In place of calculations or measurements, all entries below give a machine-learned model's estimate of what the named method would yield. Some random noise has been added.

Checked the surrogate r2SCAN+rVV10 relaxed separation energy per unit area for Ce (111) on PtCoO2 (11-20) with 0.56 ML of carbon between them (remark: this method has passed no lab check, and failed one on pairs that react) and got 4.43 J/m2.
The surrogate DFT (r2SCAN) number for the relaxed interfacial work of separation of Re (0001)/Hf-terminated SrHfO3 (010) with boron impurities at 2.0e14 cm⁻² between film and substrate (remark: not checked against measurements) is 1.6 J/m2.
Density functional theory with surrogate DFT (r2SCAN) puts the relaxed work of separation for the Ag (111)/Ca-terminated CaSnO3 (010) stack with 9.6e14 atoms/cm² of zirconium between the layers (remark: not checked against measurements) at 2.1 J/m2.
The interfacial work of separation (both surfaces relaxed, impurity retained by the one that binds it more strongly) obtained with surrogate r2SCAN+rVV10 for the Sn (100)/MoO2 (100) interface after the addition of 7.3e14 silicon atoms per square centimetre (remark: this method has passed no lab check, and failed one on pairs that react) is 1.2 J/m2.
The work of separation (relaxed, with the impurity staying on whichever surface gives the lower energy) for Sb (0001)/WO2 (111) with sulfur at 8.2 atoms per nm² between film and substrate (remark: this method has passed no lab check, and failed one on pairs that react), according to surrogate r2SCAN+rVV10, is 0.6 J/m2.
Here the separation energy per unit area (after relaxation, impurity kept on the side that minimizes the energy) for an overlayer of Au (111) on B-terminated ReB2 (0001) with carbon at a coverage of 1/4 ML at the buried interface (remark: not checked against measurements) is given by surrogate DFT (r2SCAN) as 0.54 J/m2.
What does surrogate r2SCAN+rVV10 give for the relaxed adhesion energy (work per area to split the interface, minimized over which surface keeps the impurity) of TiN (110) covered first with fluorine at 1.19 monolayer coverage and then with In (101) (remark: this method has passed no lab check, and failed one on pairs that react)? 0.6 J/m2.
